ML estimates for possibly hypothetical materials (not first-principles results)

We ran ML-r2SCAN+rVV10 on monoclinic In2ThO6 (indium thorium oxide) in C2/c and found that its G is 47.3 GPa.

We ran ML-DFT-r2SCAN on trigonal Sc24Zr12Ge5C10N3 in P-3m1 and found that its G is 79 GPa.

When hexagonal LaZnGe (lanthanum zinc germanide) in P6_3/mmc is calculated with ML-DFT-r2SCAN, the G is 55 GPa.

We ran ML-r2SCAN+rVV10 on Na3Li3I5Br in P1 and found that its G is 7.0 GPa.